Neural-network predictions for possibly hypothetical materials (not simulated directly).

Q: What does ML-r²SCAN give for Y4Al22Fe6Co4Pd3 (P3m1, #156)?
A: The energy of formation is -0.47 eV/atom.

Q: What does ML-r²SCAN give for GeVSn (P4/nmm, #129)?
A: The energy of formation is -0.06 eV/atom.

Q: What does ML-r²SCAN give for Al2Pd2Sn (Cmmm, #65)?
A: The energy of formation is -0.55 eV/atom.

Q: What does ML-r²SCAN give for Hf7ZrMn14IrRu2Pt7 (R32, #155)?
A: The energy of formation is -0.62 eV/atom.

Task: estimate the ML-r²SCAN result for La4Zr3CuPd5 (P2/c).
Answer: energy of formation -0.57 eV/atom

Task: estimate the ML-r²SCAN result for ErIr2Si2 (I4/mmm).
Answer: energy of formation -1.18 eV/atom

Task: estimate the ML-r²SCAN result for BaNd2Sc2O7 (P42/mnm, #136).
Answer: energy of formation -3.67 eV/atom

Q: What does ML-r²SCAN give for Bi2Ge3Te6 (R-3m)?
A: The energy of formation is -0.11 eV/atom.